Values estimated by a neural network for real and hypothetical materials (not calculations):

| formula | theory | remark | electron barrier height [eV] |
|---|---|---|---|
| amorphous Hf0.8Mg0.2O1.8 on 4H-SiC | ML-r2SCAN with hybrid band edges | a learned potential made the glass; this method failed a lab check | 0.90 |
| film of Ge$_{0.7}$Ta$_{0.3}$O$_{2.15}$ on Si$_3$Ge | ML-r2SCAN with hybrid band edges | a learned potential made the glass; this method failed a lab check | 1.09 |
| amorphous Pr0.9Mg0.1O1.45 on monolayer WSe2 | ML-r2SCAN with hybrid band edges | a learned potential made the glass; this method failed a lab check; 4f levels left out | 2.90 |
| amorphous Ti0.9Dy0.1O1.19N0.51 on GaN | ML-r2SCAN with hybrid band edges | a learned potential made the glass; this method failed a lab check; 4f levels left out | 0.12 |
| amorphous Nb0.8Si0.2O2.4 on Ge | ML-r2SCAN with hybrid band edges | a learned potential made the glass; this method failed a lab check | 1.17 |
| amorphous Sn2Tm2O7 on 4H-SiC | ML-r2SCAN with hybrid band edges | a learned potential made the glass; this method failed a lab check; 4f levels left out | -1.13 |
| film of ScSmO$_3$ on 4H-SiC | ML-r2SCAN with hybrid band edges | a learned potential made the glass; this method failed a lab check; 4f levels left out | 0.18 |
| film of Sc$_{0.6}$Nd$_{0.4}$O$_{1.5}$ on GaN | ML-r2SCAN with hybrid band edges | a learned potential made the glass; this method failed a lab check; 4f levels left out | 1.61 |
| film of Y$_{0.6}$Sc$_{0.4}$O$_{1.8}$ on SiGe | ML-r2SCAN with hybrid band edges | a learned potential made the glass; this method failed a lab check | 2.11 |
| film of Ti$_{0.6}$Al$_{0.4}$O$_{1.8}$ on GaN | ML-r2SCAN with hybrid band edges | a learned potential made the glass; this method failed a lab check | 1.09 |
| film of Si$_{0.9}$Nb$_{0.1}$O$_{2.05}$ on InAs | ML-r2SCAN with hybrid band edges | a learned potential made the glass; this method failed a lab check | 4.13 |
| film of Ti$_{0.6}$Ba$_{0.4}$O$_{1.6}$ on AlGaAs$_2$ | ML-r2SCAN with hybrid band edges | a learned potential made the glass; this method failed a lab check | 0.92 |